Machine-learning estimates, not calculations

Q: What does ML-r2SCAN+rVV10 give for fcc Cu(110)/cubic PbS(100) (remark: this method failed a lab check: work of separation)?
A: The ideal work of separation is 1.43 J/m2.

Task: estimate the ML-r2SCAN+rVV10 result for tetragonal CoGa3(100)/tetragonal AlInAs2(100) [zincblende (110)] (remark: this method failed a lab check: work of separation).
Answer: ideal work of separation 1.38 J/m2

Task: estimate the ML-r2SCAN+rVV10 result for monoclinic LaTaO4(001)/tetragonal CaHCl(001).
Answer: ideal work of separation 0.39 J/m2

Task: estimate the ML-r2SCAN+rVV10 result for cubic ZrC(100)/Cu3Au-type VIr3(100).
Answer: ideal work of separation 3.94 J/m2